Surrogate-model predictions for materials that may not exist (not simulated directly)

Q: What does ML-r²SCAN+rVV10 give for ErBiCl6 (space group C2)?
A: The density is 4.02 g/cm³.